ML-r2SCAN+rVV10 gives AlTeI (space group P2_1/c) a hole eff. mass of 1.60 m_0.
ML-HSE06 + SOC predicts that Ba2BiInO6 (space group Fm-3m) has a hole eff. mass of 1.74 m_0.
ML-DFT (r2SCAN) predicts that Cs2HfTa3O9F3 (space group P-43m) has a hole eff. mass of 2.74 m_0.
ML-DFT (r2SCAN) gives Ba2HgF6 (space group Immm) a hole eff. mass of 6.9 m_0.